Neural-network predictions for real and hypothetical materials

ML-r²SCAN+rVV10 run on TiOCl bilayer (remark: this method failed a lab check) finished: separation energy per unit area = 0.22 J/m^2
ML-r²SCAN+rVV10 run on Sn2Sb2Se5 bilayer (remark: this method failed a lab check) finished: separation energy per unit area = 0.32 J/m^2
ML-r²SCAN+rVV10 run on Mn2Tl2S5 bilayer (remark: this method failed a lab check) finished: separation energy per unit area = 0.39 J/m^2
ML-r²SCAN+rVV10 run on ReSeS bilayer (remark: this method failed a lab check) finished: separation energy per unit area = 0.33 J/m^2
ML-r²SCAN+rVV10 run on ZrTeSe bilayer (remark: this method failed a lab check) finished: separation energy per unit area = 0.29 J/m^2
ML-r²SCAN+rVV10 run on Sr2CoO3Br bilayer (remark: this method failed a lab check) finished: separation energy per unit area = 0.32 J/m^2
ML-r²SCAN+rVV10 run on bilayer MoCdTeO6 (remark: this method failed a lab check) finished: separation energy per unit area = 0.55 J/m^2
ML-r²SCAN+rVV10 run on bilayer AgAlP2Se6 (remark: this method failed a lab check) finished: separation energy per unit area = 0.26 J/m^2
ML-r²SCAN+rVV10 run on Sr2CoO2Br2 bilayer (remark: this method failed a lab check) finished: separation energy per unit area = 0.33 J/m^2
ML-r²SCAN+rVV10 run on LaO3 bilayer (remark: this method failed a lab check) finished: separation energy per unit area = 0.40 J/m^2
ML-r²SCAN+rVV10 run on NiRhTe4 bilayer (remark: this method failed a lab check) finished: separation energy per unit area = 0.74 J/m^2
ML-r²SCAN+rVV10 run on NiS3 bilayer (remark: this method failed a lab check) finished: separation energy per unit area = 0.40 J/m^2
ML-r²SCAN+rVV10 run on PdCl2 bilayer (remark: this method failed a lab check) finished: separation energy per unit area = 0.26 J/m^2
ML-r²SCAN+rVV10 run on bilayer YOCl (remark: this method failed a lab check) finished: separation energy per unit area = 0.27 J/m^2
ML-r²SCAN+rVV10 run on bilayer TaPd2Se2 (remark: this method failed a lab check) finished: separation energy per unit area = 0.38 J/m^2
ML-r²SCAN+rVV10 run on Ni2PPt2 bilayer (remark: this method failed a lab check) finished: separation energy per unit area = 0.46 J/m^2
ML-r²SCAN+rVV10 run on bilayer NbFeSe3 (remark: this method failed a lab check) finished: separation energy per unit area = 0.32 J/m^2
ML-r²SCAN+rVV10 run on In3Te2O6Br2 bilayer (remark: this method failed a lab check) finished: separation energy per unit area = 0.34 J/m^2
ML-r²SCAN+rVV10 run on SnPBr3 bilayer (remark: this method failed a lab check) finished: separation energy per unit area = 0.20 J/m^2
ML-r²SCAN+rVV10 run on HfSiSe bilayer (remark: this method failed a lab check) finished: separation energy per unit area = 0.44 J/m^2
ML-r²SCAN+rVV10 run on bilayer CoTe (remark: this method failed a lab check) finished: separation energy per unit area = 0.37 J/m^2
ML-r²SCAN+rVV10 run on VI2 bilayer (remark: this method failed a lab check) finished: separation energy per unit area = 0.21 J/m^2
ML-r²SCAN+rVV10 run on Co(ONa)2 bilayer (remark: this method failed a lab check) finished: separation energy per unit area = 0.36 J/m^2
ML-r²SCAN+rVV10 run on bilayer SrBr2 (remark: this method failed a lab check) finished: separation energy per unit area = 0.22 J/m^2